Estimates, from a fitted model

Columns: ML-estimated volume per atom [Å^3]; ML-estimated highest optical phonon frequency [cm-1]; ML-estimated bulk modulus B [GPa]; ML-estimated melting temperature T_m [kelvin]
KCuBr3: 28.3, 230, 15, 670
VAuIF3: 18.86, 570, 23, 740
CsC4O3N2H4F: 12.61, 3100, 12, 530
Ag0.92C0.08: 16.58, 330, 100, 1000
K3Ge2Br7: 33.8, 230, 12, 590
Ag2B5Os3: 11.01, 740, 240, 1900
Ti0.98Cu0.02S3: 18.35, 550, 48, 1300
HgTe0.92Se0.08: 33.1, 150, 45, 900
H5C5SN3ClO2: 11.72, 3100, 11, 440
LaSrMo4: 21.6, 260, 100, 1600
orthorhombic CeP2H7O7 (P212121, orthorhombic): 10.51, 3000, 35, 770
Ni3MoP2WS12: 19.38, 610, 35, 1100
RhGa0.04As0.96: 15.33, 290, 170, 1400
monoclinic Te6F2O11 (P21/m, monoclinic): 15.15, 770, 43, 900
SrGeAs2O8: 13.09, 960, 71, 1400
RuTe3P3O2: 23.1, 870, 25, 820
Cs3SbMo3S12: 28.7, 520, 16, 900
EuC3Cl: 17.13, 1300, 46, 1300